Learned estimates of DFT results for real and hypothetical materials (not calculations)

[ML-r2SCAN with HSE06 band edges] Cu3VS4 in P-43m, No. 215, N_S defect (remark: further charges may be stable): transition level above valence band (0/-1) = 0.70 eV
[ML-r2SCAN+rVV10] K2SrSiSe5 in P2_1/c, No. 14: mean electron effective mass = 1.29 m_e